Estimates for ideal, clean interfaces

compound, theory, remark, ideal work of separation [J/m^2]
TiO(20-1) grown on TaN(11-20) [P-62m], surrogate r²SCAN+rVV10, -, 4.1
Sr(0001) grown on Ti(0001), surrogate r²SCAN+rVV10, -, 1.8
Cr5B3(112) grown on Er2O2Se(0001), surrogate r²SCAN+rVV10, this method failed a lab check: work of separation, 2.4
Zn(0001)/Nb2C(01−11), surrogate r²SCAN+rVV10, "this method has passed no lab check, and failed one on pairs that react", 2.6
tetragonal YSi2(103) grown on SrTiO3(110), surrogate r²SCAN+rVV10, this method failed a lab check: work of separation, 1.1
TiN(100) grown on PtTe2(0001), surrogate r²SCAN+rVV10, -, 0.8
Pd(111) on Si2N2O(010) (sinoite structure), surrogate r²SCAN+rVV10, this method failed its lab check, 2.1
MgCl2(0001) grown on CuAlTe2(001), surrogate r²SCAN+rVV10, -, 0.1
Fm-3m Cu(111) on P4/nmm SrHCl(001), surrogate r²SCAN+rVV10, this method failed a lab check: work of separation, 0.4
LaPb3(110) grown on LiTl(110), surrogate r²SCAN+rVV10, -, 1.1
Nb(110) grown on CuInSe2(110), surrogate r²SCAN+rVV10, this method failed a lab check: work of separation, 2.6
InSe(0001) [P63/mmc] grown on Bi2O2S(021), surrogate r²SCAN+rVV10, -, 0.3
Ti(10-11) grown on Ti2N(110), surrogate r²SCAN+rVV10, -, 4.3
R-3m PtCoO2(11-20) on I41md TaP(101), surrogate r²SCAN+rVV10, -, 2.8
BaO2(001) grown on GaSb(100), surrogate r²SCAN+rVV10, -, 0.5
P21/m HfSe3(001) on Fm-3m BaF2(110), surrogate r²SCAN+rVV10, -, 0.2
tetragonal MoO2(001) grown on Ca3PN(110), surrogate r²SCAN+rVV10, this method failed a lab check: work of separation, 1.8
TaO2(100) grown on CaCO3(10-11), surrogate r²SCAN+rVV10, this method failed a lab check: work of separation, 0.9
PrMg2(111) grown on CuAlTe2(103), surrogate r²SCAN+rVV10, this method failed a lab check: work of separation, 1.8
Cr3C(010) grown on ScAl3(111), surrogate r²SCAN+rVV10, -, 4.4
F-43m BP(110) on I-42d ZnSnSb2(110), surrogate r²SCAN+rVV10, -, 1.1
Pt(111) grown on Y2BiO2(001), surrogate r²SCAN+rVV10, -, 4
PdAs2(100) grown on ZnTiO3(0001), surrogate r²SCAN+rVV10, this method failed a lab check: work of separation, 0.7
V2B3(010) grown on AuBr(001), surrogate r²SCAN+rVV10, this method failed a lab check: work of separation, 1.3
Sr(111)/SnO2(110), surrogate r²SCAN+rVV10, this method failed a lab check: a work of adhesion's change between two substrates, 2.5
Ni3S2(10-11) grown on MoP(0001), surrogate r²SCAN+rVV10, -, 3.5
CrN(100) grown on Cu2ZnSnSe4(001), surrogate r²SCAN+rVV10, -, 1.1
V(110) grown on MgCu2(100), surrogate r²SCAN+rVV10, -, 3.6
Fd-3m MgSc2S4(100) on Cmce Bi2TeO6(010), surrogate r²SCAN+rVV10, -, 1.6
I4/mmm BaO2(001) on P-4m2 Ga2AsP(100) [zincblende (110)], surrogate r²SCAN+rVV10, -, 0.5
Fm-3m LaSb(100) on P63/mmc V2AlC(0001), surrogate r²SCAN+rVV10, -, 2.4
LaCd(110) grown on CuScO2(10-10), surrogate r²SCAN+rVV10, this method failed a lab check: work of separation, 1.5